1. SnSr4F10 (R-3m, rhombohedral): ML-r²SCAN ab-plane effective electron mass 1.00 m₀
2. Mg4Be4SiAg2Te10S (P21, monoclinic): ML-r²SCAN+rVV10 and r²SCAN mean LO phonon frequency ωLO 36.5 meV
3. SeSAg4 (Cc, monoclinic): ML-r²SCAN IIR of the strongest band 164 km/mol
4. SnTa4Te5 (C2/m, monoclinic): ML-r²SCAN+rVV10 hyperbolic window width 0.008 eV
5. HMoO3 (R3): ML-r²SCAN+U and HSE06 max. shear d coefficient 44 pC/N
6. Al15Sc4Y8La3 (Pm, monoclinic): ML-r²SCAN smallest intraband plasma frequency 1.64 eV
7. LuCsCl4 (Pbcn, orthorhombic): ML-r²SCAN and r²SCAN+rVV10 ionic contribution to the dielectric constant 3.39
8. FeW5 (Cmmm, orthorhombic): ML-r²SCAN lowest plasmon energy ħω_pl 19.8 eV
9. Ga4Zn2Sb3PS2 (P-1, triclinic): ML-r²SCAN+rVV10 theoretical density 4.98 g/cc
10. Ba3EuRhO6 (R-3c): ML-r²SCAN ν 0.293
11. IrSnBa2N6 (P-1, triclinic): ML-r²SCAN+U estimated change in the smallest direct energy gap per unit volumetric strain 0.24 eV
12. Au35Pd5Zn6Ca4 (I4/mmm, tetragonal): ML-r²SCAN C33 160 GPa
13. B2 HoRh(110)/rhombohedral LaAlO3(10-14) stack: ML-r²SCAN+rVV10 interface dipole (ID) 0.33 eV
14. Al4BiCuS8 (R3m, rhombohedral): ML-r²SCAN theoretical density 3.85 g/cc
15. Rh4PtGe2 (R-3m, rhombohedral): ML-r²SCAN (remark: probably metallic, and in good metals electrons carry most of the heat) amorphous limit of the lattice thermal conductivity 0.94 W/m-K
16. Zr7Cu4S16 (I212121, orthorhombic): ML-r²SCAN estimated lowest direct energy gap with spin–orbit effects 0.36 eV